Machine-learning estimates, not calculations

Within ML-predicted HSE06 hybrid DFT, Pd hopping between interstitial positions in polar orthorhombic hafnium oxide (q=0) is found to have a migration barrier of 1.15 eV. Within estimated HSE06 hybrid DFT, Au on C's site next to O on C's site in 4H-SiC (P63mc) is found to have a binding energy Eb for (Au_C–O_C)⁰ from Au_C⁻¹ + O_C⁺¹ (positive means attraction) of 2.32 eV.